Estimates for ideal, clean interfaces

surrogate r²SCAN+rVV10 gives tetragonal Pd4Se(100) deposited on orthorhombic PdGe(011) a work of separation W_sep of 3.2 J m⁻².
surrogate r²SCAN+rVV10 predicts that Fm-3m Ca(100) on Pm-3m ScPt3(100) has a work of separation W_sep of 3.4 J m⁻².
surrogate r²SCAN+rVV10 predicts that α2-Ti3Al(10-10) deposited on fcc Pd(110) has a work of separation W_sep of 5.1 J m⁻².
surrogate r²SCAN+rVV10 gives tetragonal Mo5Si3(110) deposited on cubic ScAl3(110) a work of separation W_sep of 3.1 J m⁻².
surrogate r²SCAN+rVV10 gives trigonal SrMg2Sb2(0001) deposited on hexagonal CdS(0001)A a work of separation W_sep of 0.8 J m⁻².
surrogate r²SCAN+rVV10 gives tetragonal Ti2N(110) deposited on orthorhombic GeS(100) (remark: this method failed a lab check: work of separation) a work of separation W_sep of 3.3 J m⁻².
surrogate r²SCAN+rVV10 gives Pm-3m MgAu(110) on R-3m TlSbTe2(11-20) (remark: this method failed a lab check: work of separation) a work of separation W_sep of 0.8 J m⁻².
surrogate r²SCAN+rVV10 gives AlB2-type YbSi2(10-11) deposited on cubic Pd3Sn(111) a work of separation W_sep of 2.3 J m⁻².
surrogate r²SCAN+rVV10 gives layered antiperovskite Na4OI2(001) deposited on pyrochlore Ca2Ta2O7(100) a work of separation W_sep of 0.5 J m⁻².
surrogate r²SCAN+rVV10 gives tetragonal PrOI(001) deposited on tetragonal InGaAs2(100) [zincblende (110)] a work of separation W_sep of 0.2 J m⁻².
surrogate r²SCAN+rVV10 gives hexagonal Ho(10-10) deposited on rhombohedral RbDyO2(10-14) (remark: this method failed a lab check: work of separation) a work of separation W_sep of 1.5 J m⁻².
surrogate r²SCAN+rVV10 predicts that orthorhombic NiSi(001) deposited on α-Ga(111) has a work of separation W_sep of 2.1 J m⁻².
surrogate r²SCAN+rVV10 gives Cd(0001) bonded to SrSnO3(001) (remark: this method failed a lab check: a work of adhesion's change between two substrates) a work of separation W_sep of 0.9 J m⁻².
surrogate r²SCAN+rVV10 predicts that tetragonal BaTiO3(110) deposited on rhombohedral KYS2(10-14) has a work of separation W_sep of 1 J m⁻².
surrogate r²SCAN+rVV10 gives orthorhombic BaPd(111) deposited on cubic RbF(100) (remark: this method failed a lab check: work of separation) a work of separation W_sep of 0.4 J m⁻².
surrogate r²SCAN+rVV10 predicts that AgMg(110) on HfO2(−111) (baddeleyite structure) (remark: this method failed a lab check: a work of adhesion's change between two substrates) has a work of separation W_sep of 0.9 J m⁻².
surrogate r²SCAN+rVV10 gives L12 NbIr3(111) deposited on α-Cr2O3(01-12) (remark: this method failed a lab check: work of separation) a work of separation W_sep of 2.6 J m⁻².
surrogate r²SCAN+rVV10 predicts that β-Mo2N(001) deposited on fcc Cu(110) has a work of separation W_sep of 2.9 J m⁻².
surrogate r²SCAN+rVV10 predicts that P4/nmm ZrSiSe(001) on Pm-3n W(111) has a work of separation W_sep of 2 J m⁻².
surrogate r²SCAN+rVV10 predicts that Fm-3m Pt(100) on Pa-3 PdSb2(100) has a work of separation W_sep of 3 J m⁻².
surrogate r²SCAN+rVV10 gives trigonal SrMg2Sb2(0001) deposited on trigonal Li2CeP2(0001) a work of separation W_sep of 0.6 J m⁻².
surrogate r²SCAN+rVV10 gives face-centered cubic Ag(111) deposited on hexagonal Mo2GaC(0001) a work of separation W_sep of 3.2 J m⁻².
surrogate r²SCAN+rVV10 gives P42/mnm MoO2(101) on P63/mmc Cd(10-11) a work of separation W_sep of 1.1 J m⁻².
surrogate r²SCAN+rVV10 predicts that Pm-3n V3Ge(110) on P-62m Pd2Ge(10-10) has a work of separation W_sep of 4.3 J m⁻².
surrogate r²SCAN+rVV10 gives I4/mcm RbN3(001) on I4/mmm Ba2ZnN2(001) a work of separation W_sep of 0.5 J m⁻².
surrogate r²SCAN+rVV10 predicts that P4/mmm CoPt(001) on R-3m BaTiF6(01-12) (remark: this method failed a lab check: work of separation) has a work of separation W_sep of 0.5 J m⁻².
surrogate r²SCAN+rVV10 predicts that Ga(010) bonded to rutile-structured SiO2(100) (remark: this method failed a lab check: a work of adhesion's change between two substrates) has a work of separation W_sep of 0.2 J m⁻².
surrogate r²SCAN+rVV10 gives P6/mmm ScB2(10-11) on F-43m GaP(110) (remark: this method failed a lab check: work of separation) a work of separation W_sep of 1.8 J m⁻².
surrogate r²SCAN+rVV10 gives TiSi2(111) [Fddd] deposited on fcc Co(100) a work of separation W_sep of 4.3 J m⁻².
surrogate r²SCAN+rVV10 gives monoclinic Al2O3(100) deposited on hexagonal CuScO2(11-20) a work of separation W_sep of 1.1 J m⁻².
surrogate r²SCAN+rVV10 gives kagome CoSn(20-21) deposited on hexagonal Hf(10-10) a work of separation W_sep of 3.6 J m⁻².
surrogate r²SCAN+rVV10 gives trigonal NiTe2(0001) deposited on monoclinic NbTe2(20-1) a work of separation W_sep of 0.4 J m⁻².